# Surrogate-model predictions for real and hypothetical materials (not first-principles results)

In₂MnPt₂ in P2₁/m; ML-r2SCAN; reflectance dip wavelength 498 nm
Ba₂In₄Sn₃Zn in P4̄m2; ML-r2SCAN; reflectance dip wavelength 568 nm
CaFeIrLa in R3m; ML-r2SCAN+rVV10; reflectance dip wavelength 586 nm
LaZn₄Zr in Pmmm; ML-r2SCAN; reflectance dip wavelength 499 nm